Predictions of a model fitted to DFT (not first-principles results):

1. zinc strontium phosphide (ZnSrP2) (space group No. 122), (110) face: an ML model of the study of adsorption in HSE06 (starting from r²SCAN's structures) hybrid-DFT (HSE06) adsorption energy for *F -1.39 eV
2. YGa2 contact to InGaAs2(001): ML-r²SCAN with HSE06 band edges (remark: this method failed a lab check) n-type Schottky barrier -0.28 eV
3. Ra4LiSb3O12 (space group No. 229): ML-DFT-r2SCAN E_form -2.29 eV/atom
4. Sr-Sn compound Sr2Sn (space group No. 62), (001) face: ML-r²SCAN+rVV10 ionisation energy 2.58 eV
5. CsInSnCl6 (space group P312): ML-DFT-HSE06 estimated Eg 3.73 eV
6. silver gallium telluride (space group No. 122), Ag vacancy (V_Ag): ML-r²SCAN+rVV10 with HSE06 band edges (remark: further charges may be stable) charge-state transition level (0/1−) referenced to the VBM 0.03 eV
7. Si8C8H3 (space group P63), (11-20) surface: ML-DFT-r2SCAN ionisation energy 5.19 eV
8. Ru2Ni7In3Al3Ti3 (space group No. 225), (110) face: ML-DFT-r2SCAN ΔE_ads(CO) at the r²SCAN level -2.46 eV
9. amorphous Sb81Ta16Y3 oxide: ML-DFT-r2SCAN (remark: a learned potential made the glass) ΔEf -1.97 eV/atom
10. YxBi1−xInO3 (x = 0.5)/AgNbO3 heterostructure grown on Ba0.5Ca0.5HfO3(001): an ML model of a dielectric-dependent hybrid + SOC (remark: this method failed a lab check) conduction band lineup (AgNbO3 measured from Y0.5Bi0.5InO3) -1.86 eV
11. calcium palladium fluoride (CaPd3F9) (space group No. 9): ML-DFT-r2SCAN electron effective mass 9.7 m₀
12. crystalline ScAlC2/Al2O3: ML-DFT-r2SCAN (remark: a learned potential made the glass) unrelaxed W_sep 3.08 J m-2
13. barium technetium nitride (BaTc3N6) (space group No. 189), (10-10) face: ML-DFT-r2SCAN surface formation energy 0.94 J m-2
14. melt-quenched amorphous Si-Y-Sc-O (cation ratio Si:Y:Sc = 67:28:5): ML-DFT-r2SCAN (remark: a learned potential made the glass) ΔEf -3.19 eV/atom
15. Zr2FeCo (space group Fm-3m): ML-DFT-r2SCAN plasma energy ħω_p 4.52 eV
16. Ta-Fe-Cu-Pd compound Ta3Fe2Cu5Pd10 (space group No. 160): ML-DFT-r2SCAN plasma energy ħω_p 2.55 eV